A fitted model's guesses for materials that may not exist (not simulated directly).

K2Ba2O3 in I213, cubic by ML-HSE -> predicted least direct gap with spin-orbit coupling 3.10 eV
Y2TeO6 in P2/c, monoclinic by ML-r²SCAN -> total infrared intensity 7126 km/mol
Sc12Ni6Co in Im-3, cubic by ML-r²SCAN -> interband ε2 (2 eV) 20.3
PdSn4O8 in C2/m, monoclinic by ML-r²SCAN -> rms Fermi velocity 2.36 ×10⁵ m/s
Lu2OS in P4/nmm, tetragonal by ML-r²SCAN -> interband ε2 (5 eV) 2.54
CoHgGa4S8 in F-43m, cubic by ML-r²SCAN -> log moment slope with log volume 0.19
Ba7HfScInWO14 in F-43m by ML-r²SCAN shifted to the HSE06 gap -> direct absorption at 589 nm 0.2 per μm
CuReAu2O6 in I212121, orthorhombic by ML-r²SCAN+U -> largest spin moment within a sphere 0.60 μB